a film of NbCr2 on diamond(111) was studied in ML-DFT-r2SCAN, where its specific interfacial energy equals 3.1 J/m2.

Nb–Sn–Sb–Se glass (20 at.% Nb, 8 at.% Sn, 3 at.% Sb and 69 at.% Se) was studied in ML-r2SCAN+rVV10 (remark: a learned potential made the glass), where its energy of formation equals -0.5 eV/atom.

Within ML-r2SCAN+rVV10 with HSE06 band edges, single-layer PtTe2 supported on Pb(111) (remark: this method failed a lab check) is found to have a ΦBn of 0.6 eV.

tin hafnium oxide glass (Sn0.73Hf0.27O2) was studied in ML-r2SCAN with HSE06's shift (remark: a learned potential made the glass; this method failed a lab check), where its estimated E_Tauc equals 2.9 eV.

Within ML-DFT-r2SCAN, rhombohedral Cd2GeTe2Se (R3m) is found to have an electronic contribution to the dielectric constant from r2SCAN of 12.

Within ML-DFT-r2SCAN, tetragonal Fe4KB4 (P4_2/n) is found to have a B0 of 136 GPa.

Within ML-r2SCAN+rVV10, a tetragonal ZrInAgTe4(100) slab (P4_122) is found to have an ionization potential of 5.3 eV.

K3LuAs2 (Ibam) was studied in ML-r2SCAN+rVV10, where its estimated bandgap energy equals 1.3 eV.

trigonal ZnMgTe2 (P3m1) was studied in ML-GW (G₀W₀@r2SCAN), where its estimated bandgap energy equals 2.8 eV.

orthorhombic Al5Pd3La (Cmcm) was studied in ML-DFT-r2SCAN, where its B0 equals 111 GPa.

Within ML-DFT-r2SCAN, tetragonal Ba8GaCuH18Rh3 (P4/mmm) is found to have a free-carrier plasma frequency of 2.0 eV.

Within an ML model of a dielectric-dependent hybrid+SOC, the NaTaO3–BiGaO3 heterointerface grown on LSAT(001) (remark: this method failed a lab check) is found to have an Ec(BiGaO3) - Ec(NaTaO3) of 0.1 eV.

A neutral vacancy on the Rh sublattice in monoclinic Au5RhZr6 (C2/m) (rhodium chemical potential at its upper limit) was studied in ML-DFT-r2SCAN, where its formation enthalpy equals 3.0 eV.

Within ML-DFT-r2SCAN, VCrCS2 (R-3m) is found to have a B0 of 53 GPa.

Cu3W on amorphous Al2O3 was studied in ML-DFT-r2SCAN (remark: a learned potential made the glass), where its work of adhesion Wad for rigid separation equals 1.2 J/m2.

Within ML-r2SCAN+rVV10 with HSE06 band edges, single-layer PdSe2 supported on Zn(0001) (remark: this method failed a lab check) is found to have a ΦBn of 0.7 eV.